Surrogate-model predictions

Formula; Functional; Remark; Result
Ti3Al(10-10)/Pt3Ge(211) interface; ML-predicted r2SCAN+rVV10; -; interface separation energy 5.34 J/m^2
W2B(001)/Al(100) interface; ML-predicted r2SCAN+rVV10; -; interface separation energy 4.69 J/m^2
VIr3(110)/Ti2AlC(0001) interface; ML-predicted r2SCAN+rVV10; -; interface separation energy 6.03 J/m^2
YIr2(110)/SnSb2Te4(0001) interface; ML-predicted r2SCAN+rVV10; this method failed a lab check: work of separation; interface separation energy 2.32 J/m^2
Mg4Ta2O9(0001)/zinc-blende BN(111)A interface; ML-predicted r2SCAN+rVV10; -; interface separation energy 2.61 J/m^2
CaZnF4(112)/CaAgAs(10-10) interface; ML-predicted r2SCAN+rVV10; -; interface separation energy 1.06 J/m^2
Ti5Te4(110)/TbMg(100) interface; ML-predicted r2SCAN+rVV10; -; interface separation energy 1.85 J/m^2
P63/mmc Re(0001) on R-3m TlBiTe2(0001); ML-predicted r2SCAN+rVV10; this method failed a lab check: work of separation; interface separation energy 0.77 J/m^2
Ti3Ge(101)/Ba3SiO5(110) interface; ML-predicted r2SCAN+rVV10; this method failed a lab check: work of separation; interface separation energy 2.11 J/m^2
Nb2GaC(0001)/CaCN2(01-12) interface; ML-predicted r2SCAN+rVV10; this method failed a lab check: work of separation; interface separation energy 1.37 J/m^2
Ti(0001)/Mo(100) interface; ML-predicted r2SCAN+rVV10; -; interface separation energy 5.34 J/m^2
YCu5(10-10)/TbMg(110) interface; ML-predicted r2SCAN+rVV10; -; interface separation energy 2.39 J/m^2
P4/nmm HfSiS(001) on P63/mmc Co(0001); ML-predicted r2SCAN+rVV10; -; interface separation energy 1.8 J/m^2
TiS2(0001)/HfSiO4(100) interface; ML-predicted r2SCAN+rVV10; -; interface separation energy 0.32 J/m^2
Fe(110) on a bismite-type Bi2O3(−101) substrate; ML-predicted r2SCAN+rVV10; this method failed a lab check: a work of adhesion's change between two substrates; work of interfacial separation per unit area 1.72 J/m^2
ErAs(100)/SrRuO3(100) interface; ML-predicted r2SCAN+rVV10; -; interface separation energy 2.13 J/m^2
NdGa2(0001)/Ag2BaS2(0001) interface; ML-predicted r2SCAN+rVV10; this method failed a lab check: work of separation; interface separation energy 1.95 J/m^2
YPt2(110)/NbIr3(110) interface; ML-predicted r2SCAN+rVV10; -; interface separation energy 4.78 J/m^2
YB4(100)/TaB2(0001) interface; ML-predicted r2SCAN+rVV10; -; interface separation energy 2.99 J/m^2
Pb(111) on a rhombohedral trifluoride-type AlF3(10−10) substrate; ML-predicted r2SCAN+rVV10; this method failed a lab check: a work of adhesion's change between two substrates; work of interfacial separation per unit area 0.22 J/m^2
Nb6C5(110)/Y2C(0001) interface; ML-predicted r2SCAN+rVV10; -; interface separation energy 2.57 J/m^2
TiSi2(010) [Fddd]/AlAsO4(0001) interface; ML-predicted r2SCAN+rVV10; this method failed a lab check: work of separation; interface separation energy 1.37 J/m^2
hexagonal GaN(11-20)/NaMgF3(101) interface; ML-predicted r2SCAN+rVV10; -; interface separation energy 1.52 J/m^2
Ni(111)/Mo2C(010) interface; ML-predicted r2SCAN+rVV10; -; interface separation energy 4.39 J/m^2